Estimates, from a fitted model

Each compound, then its ML-estimated Debye temperature [kelvins]
PbRhRb3Cl8: 161
Ru0.7Rh0.3: 513
DyAg0.06Zn0.94: 243
Pd2BaSe2 [P4/mmm]: 196
Cd16Rb6N7: 200
Ba2Cu3As4Co: 246
La3Ge6Ru8: 332
Ir0.9As0.84S0.94Se0.06: 381